Machine-learning estimates, not calculations

When Be in interstitial configuration, q = +2 in C (Fd-3m) (diamond-cubic) is calculated with ML-r2SCAN, the energy barrier for diffusion (excluding formation) is 1.19 eV.
When substitutional indium on the zirconium sublattice beside calcium at a zirconium site in m-ZrO2 is calculated with surrogate HSE06, the binding energy at E_F = mid-gap is -0.27 eV.
When one Mn atom in an interstitial position directly beside a single O interstitial in monoclinic HfO2 is calculated with ML-estimated HSE06 (remark: shallow levels aren't counted), the transition level above valence band (+4/+3) is 0.83 eV.
We ran surrogate HSE06 on a complex of a missing Ge atom and a Cl_i interstitial in hexagonal GeO2 and found that its binding energy for all-neutral constituents is 3.94 eV.
We ran ML-HSE06 on a nearest-neighbor pair of a Na atom at an interstitial site and Pd substituting for Si in Si-I and found that its binding energy when E_F lies at the conduction band's bottom is 0.78 eV.
When a complex of a missing oxygen atom and a gallium interstitial in β-Ga2O3 is calculated with estimated HSE06, the pair binding energy at total charge -1 is 1.13 eV.
We ran estimated HSE06 on a single Sr atom replacing C immediately neighbouring substitutional P on the Si site in 4H-SiC and found that its binding energy for E_F pinned at the valence band's top is -0.55 eV.
When a Nb_Si substitution paired with a N vacancy in beta-Si3N4 (P63/m) is calculated with ML-predicted HSE06, the binding energy (positive if they attract) (Nb_Si(-1) + v_N(-2) → Nb_Si–v_N(-3)) is 2.61 eV.
We ran ML-estimated HSE06 on the nearest-neighbour configuration of the Sc-on-In substitution and one La atom in place of a host In atom in bixbyite In2O3 (Ia-3) (remark: shallow levels aren't counted) and found that its E(+1/0) − E_VBM is 0.51 eV.